Properties predicted by machine learning for real and hypothetical materials

* RbCaHgBr5 (C2/c): ML-HSE06 estimated electronic band gap 3.54 eV